Estimates for ideal, clean interfaces

crystal	method	remark	work of separation [J/m²]
P63/mmc V2GaC(0001) on R-3m Sr3V2O8(01-12)	surrogate r²SCAN+rVV10	this method failed a lab check: work of separation	1.5